We used a machine-learned model to estimate what the named method would give for every value below; these are not calculations or measurements. Some random noise has been added.

Checked the surrogate HSE06 neutral-state binding energy for an extra Na atom between lattice sites adjacent to the Nb-on-Ga substitution in Ga2O3 and got -0.3 eV.
Method: surrogate HSE06; property: pair dissociation energy (energy needed to split the neutral pair into isolated neutral defects); structure: the nearest-neighbour configuration of Sb occupying one N site and the Hf_i defect in Si3N4 (P63/m); value: -0.54 eV.
For reference, the surrogate HSE06 binding energy (drop in energy from two distant neutral defects to one neutral pair) for the first-neighbour pair formed by a single S interstitial and interstitial C in zinc-blende GaSb is 1.4 eV.
Surrogate HSE06 puts the binding energy (separated minus paired, all defects neutral) for the C interstitial and Cu on the Hf sublattice in adjacent positions in the HfO2 (Pca21) lattice at about 4.0 eV.
The predicted pair binding strength (energy by which the neutral pair lies below its separate neutral constituents) for Be on the Zn sublattice and the Zn monovacancy in adjacent positions in the ZnSe (F-43m) lattice, using surrogate HSE06, is 0.89 eV.
The entry for W on the C sublattice and Bi on the C sublattice on neighbouring sites in C records the surrogate HSE06 binding energy (separated minus paired, all defects neutral) as 4.3 eV.
In the case of the first-neighbour pair formed by substitutional P on the O site and the O vacancy in ZrSiO4, the defect-pair binding energy (all species neutral, positive for attraction) from surrogate HSE06 is 3.2 eV.
For reference, the surrogate HSE06 defect-pair binding energy for a pair of adjacent defects in monolayer MoSe2 comprising Sb at a site normally held by Se and the Fe-on-Mo substitution (remark: all defects neutral) is 1.1 eV.
Turning to an interstitial Ni atom immediately neighbouring P occupying one S site in bulk 2H-WS2, the surrogate HSE06 pair stabilization energy (energy saved by combining two neutral defects into a neutral complex) amounts to about 2.0 eV.
With exchange and correlation described by surrogate HSE06, the complex binding energy (sum of the two neutral formation energies minus that of the neutral pair) for a defect pair in monolayer WSe2 with one O atom in place of a host Se atom next to one Li atom adsorbed on the sheet is 1.32 eV.
The neutral-pair binding energy (positive when the pair is more stable than its separate neutral parts) for the nearest-neighbour configuration of the Pd-on-Be substitution and Se on the O sublattice in wurtzite BeO, according to surrogate HSE06, is 1.0 eV.
Density functional theory with surrogate HSE06 puts the neutral complex binding energy for the first-neighbour pair formed by one S atom in an interstitial position and interstitial Ag in HfZrO4 at 3.42 eV.
With surrogate HSE06, the binding energy (energy released when two neutral defects form a neutral pair) for the nearest-neighbour configuration of N at an interstitial site and substitutional Se on the O site in rutile TiO2 is about 1.8 eV.
The surrogate HSE06 value of the neutral-pair binding energy (positive when the pair is more stable than its separate neutral parts) for As at a site normally held by P directly beside B at an interstitial site in GaP is 0.47 eV.
The surrogate HSE06 value of the defect-pair binding energy for the C-on-N substitution paired with Re at a site normally held by B at nearest-neighbour distance in bulk hexagonal BN (remark: all defects neutral) is 1.87 eV.
The surrogate HSE06 value of the binding energy for one Na atom in an interstitial position in the first coordination shell of Cu occupying one Mg site in rock-salt MgO (remark: all defects neutral) is 7.2 eV.
Here the neutral-pair binding energy for the Cl_i defect next to interstitial Cr in 3C-SiC is given by surrogate HSE06 as 1.73 eV.
